Machine-learning estimates, not calculations

formula & case & functional & Fermi-level-dependent binding energy at the conduction band's bottom [eV] \\
\hline
monoclinic HfO2 & La in place of one Hf atom beside a F atom occupying an O site & ML-predicted HSE06 & 0.54 \\